Estimates for ideal, clean interfaces

formula	method	remark	work of separation (WoS) [J/m^2]
Pnma Ni2Si(001) on Fd-3m MgIn2S4(100)	ML-r2SCAN+rVV10	this method failed a lab check: work of separation	1.4
CrSi2-type TaGe$_2$(0001)/cubic ScPd$_3$(111)	ML-r2SCAN+rVV10	-	3.5
β-MoTe$_2$(001)/hexagonal MnTe(10-10)	ML-r2SCAN+rVV10	this method failed a lab check: work of separation	0.3
cubic TmAu(110)/hexagonal Nb$_5$N$_6$(0001)	ML-r2SCAN+rVV10	-	2.3
t-ZrO$_2$(100)/hexagonal ZnO(11-20)	ML-r2SCAN+rVV10	-	1.6
orthorhombic BaCO$_3$(001)/hexagonal GaS(0001)	ML-r2SCAN+rVV10	-	0.3
rhombohedral Ti$_8$C$_5$(01-12)/tetragonal CdSnAs$_2$(100)	ML-r2SCAN+rVV10	this method failed a lab check: work of separation	1.8
rhombohedral Bi$_4$Se$_3$(0001)/monoclinic MoO$_2$(010)	ML-r2SCAN+rVV10	-	0.4
P4/nmm ThOS(001) on Pbcn Rh2S3(010)	ML-r2SCAN+rVV10	-	0.6
rhombohedral RbLuS$_2$(0001)/orthorhombic Cs$_2$Se$_3$(110)	ML-r2SCAN+rVV10	-	0.4
cubic Laves phase NdPt$_2$(110)/hexagonal Hf$_5$Ge$_3$(10-10)	ML-r2SCAN+rVV10	-	4.3
hexagonal WN(0001)/hexagonal InGaO$_3$(0001)	ML-r2SCAN+rVV10	this method failed a lab check: work of separation	3.1
tetragonal ThOS(001)/orthorhombic Bi$_2$TeO$_6$(010)	ML-r2SCAN+rVV10	-	1
TiSi$_2$(010) [Cmcm]/monoclinic Ta$_6$S(10-1)	ML-r2SCAN+rVV10	-	3.8
monoclinic Te$_2$O$_5$(10-1)/rhombohedral RbHoSe$_2$(10-14)	ML-r2SCAN+rVV10	-	0.9
α-Ta(100)/hexagonal NiAs(10-10)	ML-r2SCAN+rVV10	-	3.8